Machine-learning estimates, not calculations

crystal, method, remark, work of separation [J m-2]
Cs(110) [Im-3m] on a BN(100) [F-43m] substrate, estimated r2SCAN+rVV10, this method failed a lab check: work of separation, 1.84
Fm-3m KBr(100) on R-3c GaF3(10-14), estimated r2SCAN+rVV10, -, 0.37
Fe₃Al(111) [Fm-3m] on a GaS(0001) [P6₃/mmc] substrate, estimated r2SCAN+rVV10, this method failed a lab check: work of separation, 1.03
P6/mmm NbAu2(11-20) on P4/mmm NbRu(111), estimated r2SCAN+rVV10, -, 4.29
RuSi(100) [P2₁3] on a BaZrO₃(100) [Pm-3m] substrate, estimated r2SCAN+rVV10, -, 1.58
Th(100) [Fm-3m] on a Co₂MnAl(100) [Fm-3m] substrate, estimated r2SCAN+rVV10, -, 3.51
LaSb₅O₁₂(10-14) [R-3m] on a TiCoSb(110) [F-43m] substrate, estimated r2SCAN+rVV10, -, 2.43
Mo₂B(211) [I4/mcm] on a Fe(100) [Im-3m] substrate, estimated r2SCAN+rVV10, -, 4.5
R-3 MgPdF6(01-12) on R-3m MgB9N(0001), estimated r2SCAN+rVV10, -, 3.74
NbO(100) [Pm-3m] on a Ba₄Sb₂O(001) [I4/mmm] substrate, estimated r2SCAN+rVV10, this method failed a lab check: work of separation, 0.94
IrSi(010) [Pnma] on a Ru(10-10) [P6₃/mmc] substrate, estimated r2SCAN+rVV10, -, 4.53
P63/mmc MoSe2(0001) on Pmn21 Cu3PSe4(010), estimated r2SCAN+rVV10, -, 0.26